{"compound": "a-Al0.5Ca0.5O0.76N0.33/InAlAs2", "method": "ML-r²SCAN with hybrid band edges", "remark": "a learned potential made the glass; this method failed a lab check", "electron barrier [eV]": 1.38}
{"compound": "a-Hf0.8Ta0.2O2.1/gallium nitride", "method": "ML-r²SCAN with hybrid band edges", "remark": "a learned potential made the glass; this method failed a lab check", "electron barrier [eV]": 1.71}
{"compound": "amorphous Nb0.8Sc0.2O2.3 on GaN", "method": "ML-r²SCAN with hybrid band edges", "remark": "a learned potential made the glass; this method failed a lab check", "electron barrier [eV]": 0.95}
{"compound": "a-Ga0.7Zr0.3ON0.43/gallium nitride", "method": "ML-r²SCAN with hybrid band edges", "remark": "a learned potential made the glass; this method failed a lab check", "electron barrier [eV]": 0.61}
{"compound": "amorphous Si2Zr2O7 on InGaAs2", "method": "ML-r²SCAN with hybrid band edges", "remark": "a learned potential made the glass; this method failed a lab check", "electron barrier [eV]": 3.25}
{"compound": "a-Al0.6Nd0.4O1.09N0.27/single-layer molybdenum diselenide", "method": "ML-r²SCAN with hybrid band edges", "remark": "a learned potential made the glass; this method failed a lab check; 4f levels left out", "electron barrier [eV]": 2.44}
{"compound": "amorphous Ga0.7Nb0.3O1.8 on Si", "method": "ML-r²SCAN with hybrid band edges", "remark": "a learned potential made the glass; this method failed a lab check", "electron barrier [eV]": 0.31}
{"compound": "a-Al0.6Ca0.4O1.3/single-layer molybdenum disulfide", "method": "ML-r²SCAN with hybrid band edges", "remark": "a learned potential made the glass; this method failed a lab check", "electron barrier [eV]": 3.20}
{"compound": "a-Ta0.9Dy0.1O2.4/single-layer tungsten disulfide", "method": "ML-r²SCAN with hybrid band edges", "remark": "a learned potential made the glass; this method failed a lab check; 4f levels left out", "electron barrier [eV]": 0.80}
{"compound": "a-Ti0.6Hf0.4O1.71N0.19/gallium arsenide", "method": "ML-r²SCAN with hybrid band edges", "remark": "a learned potential made the glass; this method failed a lab check", "electron barrier [eV]": 0.78}
{"compound": "a-Hf0.7Sc0.3O1.13N0.48/Ge7Sn", "method": "ML-r²SCAN with hybrid band edges", "remark": "a learned potential made the glass; this method failed a lab check", "electron barrier [eV]": 2.46}
{"compound": "amorphous Al0.5B0.5O0.33N0.78 on 4H-SiC", "method": "ML-r²SCAN with hybrid band edges", "remark": "a learned potential made the glass; this method failed a lab check", "electron barrier [eV]": 1.28}
{"compound": "a-Tm0.8Ti0.2O1.6/gallium arsenide", "method": "ML-r²SCAN with hybrid band edges", "remark": "a learned potential made the glass; this method failed a lab check; 4f levels left out", "electron barrier [eV]": 1.78}
{"compound": "a-Ga0.6Tm0.4O1.5/gallium arsenide", "method": "ML-r²SCAN with hybrid band edges", "remark": "a learned potential made the glass; this method failed a lab check; 4f levels left out", "electron barrier [eV]": 0.77}
{"compound": "a-Si0.6Sn0.4O2/4H-SiC", "method": "ML-r²SCAN with hybrid band edges", "remark": "a learned potential made the glass; this method failed a lab check", "electron barrier [eV]": -0.07}
{"compound": "a-Ga0.5Hf0.5O1.5N0.17/4H-SiC", "method": "ML-r²SCAN with hybrid band edges", "remark": "a learned potential made the glass; this method failed a lab check", "electron barrier [eV]": 0.15}
{"compound": "a-In0.8La0.2O1.5/gallium nitride", "method": "ML-r²SCAN with hybrid band edges", "remark": "a learned potential made the glass; this method failed a lab check", "electron barrier [eV]": -1.13}
{"compound": "a-Si0.8Mg0.2O1.1N0.47/silicon", "method": "ML-r²SCAN with hybrid band edges", "remark": "a learned potential made the glass; this method failed a lab check", "electron barrier [eV]": 2.24}
{"compound": "a-Zr0.9Er0.1O1.19N0.51/gallium nitride", "method": "ML-r²SCAN with hybrid band edges", "remark": "a learned potential made the glass; this method failed a lab check; 4f levels left out", "electron barrier [eV]": 0.66}
{"compound": "a-NbO2.14N0.24/Ga2AsSb", "method": "ML-r²SCAN with hybrid band edges", "remark": "a learned potential made the glass; this method failed a lab check", "electron barrier [eV]": 0.83}
{"compound": "amorphous Al0.8N0.2O1.7 on Ge7Sn", "method": "ML-r²SCAN with hybrid band edges", "remark": "a learned potential made the glass; this method failed a lab check", "electron barrier [eV]": 3.08}
{"compound": "a-Sn0.8La0.2O1.38N0.35/4H-SiC", "method": "ML-r²SCAN with hybrid band edges", "remark": "a learned potential made the glass; this method failed a lab check", "electron barrier [eV]": -1.52}
{"compound": "a-Ta0.8Hg0.2O2.2/gallium nitride", "method": "ML-r²SCAN with hybrid band edges", "remark": "a learned potential made the glass; this method failed a lab check", "electron barrier [eV]": 1.07}
{"compound": "a-Al0.5Ti0.5O1.07N0.46/4H-SiC", "method": "ML-r²SCAN with hybrid band edges", "remark": "a learned potential made the glass; this method failed a lab check", "electron barrier [eV]": -0.46}
{"compound": "a-Hf0.8Si0.2O2/indium phosphide", "method": "ML-r²SCAN with hybrid band edges", "remark": "a learned potential made the glass; this method failed a lab check", "electron barrier [eV]": 2.96}
{"compound": "amorphous B0.9Nb0.1O1.6 on SiGe3", "method": "ML-r²SCAN with hybrid band edges", "remark": "a learned potential made the glass; this method failed a lab check", "electron barrier [eV]": 2.52}
{"compound": "a-ScLaO3/gallium nitride", "method": "ML-r²SCAN with hybrid band edges", "remark": "a learned potential made the glass; this method failed a lab check", "electron barrier [eV]": 1.73}
{"compound": "a-Pr0.9Ga0.1O1.5/4H-SiC", "method": "ML-r²SCAN with hybrid band edges", "remark": "a learned potential made the glass; this method failed a lab check; 4f levels left out", "electron barrier [eV]": -0.10}
{"compound": "a-Ta0.6Dy0.4O2.1/indium arsenide", "method": "ML-r²SCAN with hybrid band edges", "remark": "a learned potential made the glass; this method failed a lab check; 4f levels left out", "electron barrier [eV]": 2.99}
{"compound": "a-Ti0.9Hf0.1O1.22N0.52/germanium", "method": "ML-r²SCAN with hybrid band edges", "remark": "a learned potential made the glass; this method failed a lab check", "electron barrier [eV]": 0.77}
{"compound": "a-Sn0.6Hf0.4O2/single-layer tungsten diselenide", "method": "ML-r²SCAN with hybrid band edges", "remark": "a learned potential made the glass; this method failed a lab check", "electron barrier [eV]": -0.90}
{"compound": "a-Zr0.8Si0.2O2/gallium antimonide", "method": "ML-r²SCAN with hybrid band edges", "remark": "a learned potential made the glass; this method failed a lab check", "electron barrier [eV]": 2.02}